Surrogate-model predictions

1. RuB2(001) grown on BaZnO2(10-10): ML-r²SCAN+rVV10 (remark: this method failed a lab check: work of separation) work of separation 2.07 J/m²
2. NbRu(101) grown on MgPd(110): ML-r²SCAN+rVV10 work of separation 3.58 J/m²
3. Pnma Ca2GeO4(100) on R-3m KErTe2(10-11): ML-r²SCAN+rVV10 work of separation 0.76 J/m²
4. ScGe(111) grown on SrAl4O7(110): ML-r²SCAN+rVV10 (remark: this method failed a lab check: work of separation) work of separation 1.63 J/m²